Approximate values: calculated results with some random noise added.

Here the segregation energy (from the interior of Si) for P incorporated on Ge or Si sites at the boundary between the Ge layer and the underlying Si(001) (1.69×10¹⁴ per cm²) is given by approximate HSE06 as 0.0 eV.
For reference, the approximate r²SCAN+rVV10 with HSE06 band edges conduction offset (film less substrate) for InGaN2(010) [Pmc21] [wurtzite (10-10)] with a SiO2(001) [P41212] overlayer is about 3.70 eV.
When the Sr impurity in HCP Co at T = 800 K is treated with approximate r²SCAN, the segregation energy at the deepest site is -1.68 eV.
The approximate r²SCAN+rVV10 prediction for the work of separation of a B(01-12) [R-3m]/ScAlN2(010) [Pmc21] [wurtzite (10-10)] junction is about 2.8 J/m².
Method: approximate r²SCAN (Ansatz, on VASP's structure, k points: 4); property: shift of the electron barrier; structure: a-Ti0.50Si0.50/Si interface model 14 with As_Si in plane 3 (site 4, 4 Si in the first shell); value: 0.1 eV.
If approximate r²SCAN is used for the Al–N complex (Al_Y–N_O) in cubic Y2O3 (Ia-3, no. 206), the resulting lowest energy found relative to the nearest pair (charge -1, 4.5 Å apart) is about -0.05 eV.
If approximate HSE06 is used for the Mg–Mg complex (Mg_Al–Mg_Al) in corundum (Al2O3) (remark: the host may rearrange around Mg_Al–Mg_Al(+2)), the resulting binding energy (positive if they attract) (Fermi level at the valence band's top) is about 0.17 eV.
The table lists the approximate r²SCAN vacancy formation energy for the Ag–vacancy pair moving on the W sublattice in W as 3.77 eV.
